Surrogate-model predictions

ML-estimated r²SCAN+rVV10 gives Fd-3m HfMo2(110) on Pnma Pd3B(010) a work of separation of 4.2 J/m².
ML-estimated r²SCAN+rVV10 predicts that tetragonal zinc tin phosphide (110) on trigonal selenium (10-10) has a work of separation of 0.4 J/m².
ML-estimated r²SCAN+rVV10 gives bcc lithium (111) on cubic CoGa (110) a work of separation of 2 J/m².
ML-estimated r²SCAN+rVV10 predicts that hexagonal YCu5 (10-10) on orthorhombic diniobium carbide (100) has a work of separation of 3.5 J/m².
ML-estimated r²SCAN+rVV10 gives C2/c BiVO4(11-1) on R-3m MgCN2(01-12) a work of separation of 0.5 J/m².
ML-estimated r²SCAN+rVV10 gives fcc cobalt (110) on tetragonal Nb3Si2 (110) a work of separation of 5.1 J/m².
ML-estimated r²SCAN+rVV10 predicts that cubic MgAg (110) on bcc radium (110) has a work of separation of 1.1 J/m².
ML-estimated r²SCAN+rVV10 predicts that R-3m PtCoO2(0001) on C2/m Ca3V2O8(201) (remark: this method failed a lab check: work of separation) has a work of separation of 2.2 J/m².
ML-estimated r²SCAN+rVV10 gives trigonal titanium diselenide (0001) on rhombohedral LaCuO3 (11-20) a work of separation of 0.4 J/m².
ML-estimated r²SCAN+rVV10 gives tetragonal zirconium silicon selenide (001) on cubic potassium hexachlorostannate (100) (remark: this method failed a lab check: work of separation) a work of separation of 0.2 J/m².
ML-estimated r²SCAN+rVV10 predicts that P6/mmm ThNi2(10-10) on C2/m HgCdO2(11-1) (remark: this method failed a lab check: work of separation) has a work of separation of 4.3 J/m².
ML-estimated r²SCAN+rVV10 gives a film of rhenium (0001) on 4H-structured silicon carbide (10−10) (remark: this method failed its lab check) a work of separation of 3.6 J/m².